Crystal	Symmetry	Method	Interband ε2 (0.5 eV)
SrPt4Ag8	I4/mmm	ML-r²SCAN	67
Y-Zn-Au compound Y$_2$ZnAu$_2$	No. 71	ML-r²SCAN	69
Mg-Fe-Ag-Au compound Mg$_5$Fe$_5$Ag$_{12}$Au$_2$	No. 42	ML-r²SCAN	104
Zn-Ga compound ZnGa$_2$	No. 164	ML-r²SCAN	110
barium palladium nickel germanide Ba$_2$PdNi$_3$Ge$_4$	No. 115	ML-r²SCAN	64
niobium nickel oxide NbNiO	No. 131	ML-r²SCAN	34.3
Hf-Rh-Al compound Hf$_2$RhAl$_3$	No. 166	ML-r²SCAN	65
Au-In-Ga-Sn compound Au$_2$In$_4$GaSn$_3$	No. 47	ML-r²SCAN	165
TiTa3Ni12	P4/mmm	ML-r²SCAN	32.7
Hf-Nb-Mn compound HfNbMn$_2$	No. 225	ML-r²SCAN	32.1
calcium silver germanide CaAg$_2$Ge	No. 164	ML-r²SCAN	12.0
Ba-Mn-In compound BaMnIn	No. 129	ML-r²SCAN	23.8
Ca2Sr3AlAs4	P-4m2	ML-r²SCAN	3.93
Au-Cu-Zn compound Au$_2$CuZn$_3$	No. 69	ML-r²SCAN	79
Ca-Au-In compound Ca$_5$Au$_2$In$_5$	No. 12	ML-r²SCAN	75
La-Co compound La$_2$Co$_3$	No. 64	ML-r²SCAN	54
Pd$_3$In$_8$Zn$_2$Sr$_2$Ba$_4$	No. 156	ML-r²SCAN	58
Sr2Au3SbBi4	P-4m2	ML-r²SCAN	46
ScIrGeN	I4/mmm	ML-r²SCAN	7.7
Ni-Rh-Zn compound NiRh$_2$Zn	No. 123	ML-r²SCAN	78
Cu-Sc compound Cu$_4$Sc$_3$	No. 191	ML-r²SCAN	83
Sr-Ir-In compound Sr$_3$Ir$_2$In$_4$	No. 187	ML-r²SCAN	60
Mo-Ru-Cu compound MoRu$_2$Cu	No. 123	ML-r²SCAN	61
Mg2PdBi3	Pmm2	ML-r2SCAN+rVV10	62
Rh-Au-Ga compound Rh$_4$AuGa$_3$	No. 123	ML-r²SCAN	32.9
Ba4La3Al3Co2Cu	Pmn21	ML-r²SCAN	51
Mo$_7$Fe$_7$In$_3$Ca$_7$C$_{16}$	No. 119	ML-r²SCAN	32.3
Ho-Zn-Pb compound HoZnPb	No. 216	ML-r²SCAN	8.6
Ba10Ca4PtAu4	P4/mmm	ML-r²SCAN	53
Y-Co compound Y$_2$Co$_3$	No. 71	ML-r²SCAN	43.5
lanthanum magnesium nickel phosphide La$_2$MgNi$_3$P$_4$	No. 115	ML-r²SCAN	44.9
barium palladium phosphide BaPd$_2$P$_2$	No. 129	ML-r²SCAN	46